Rough figures, taken from calculations and perturbed at random.

The table lists the approximate hybrid DFT (HSE06) partition energy E_part (in In0.5Al0.5P − in In0.5Ga0.5P) for Fe_Al, Fe_Ga or Fe_In at the In0.5Al0.5P/In0.5Ga0.5P(001) interface (1.55×10¹⁴ per cm²) as about 0.05 eV.
Approximate hybrid DFT (HSE06) impurity energy in bulk germanium relative to bulk silicon for O_i at the Ge/Si(110) heterointerface (1.59×10¹⁴ per cm²): about 1.62 eV.
[approximate DFT (r2SCAN)] The impurity energy in bulk germanium relative to bulk silicon for Ga incorporated on Ge or Si sites at the boundary between the Ge layer and the underlying Si(111) (1.95×10¹⁴ per cm²) is about -0.57 eV.
The predicted partition energy ΔE_part (Si0.5Ge0.5 − Si) for Te substituting for Ge or Si at the Si0.5Ge0.5/Si(110) heterointerface (1.19×10¹⁴ per cm²) (remark: the alloy is an ordered stand-in), using approximate DFT (r2SCAN), is about 0.06 eV.
For Be incorporated on Al or Ga sites at the Al0.25Ga0.75As/GaAs(001) heterojunction interface (1.56×10¹⁴ per cm²), the partition energy E_part (in Al0.25Ga0.75As − in GaAs) expected from approximate DFT (r2SCAN) is about 0.2 eV.
As for C incorporated on As or P sites at the In0.5Ga0.5As/InP(001) heterojunction interface (1.43×10¹⁴ per cm²), the partition energy E_part (in In0.5Ga0.5As − in InP) with approximate hybrid DFT (HSE06) comes out at -0.44 eV.
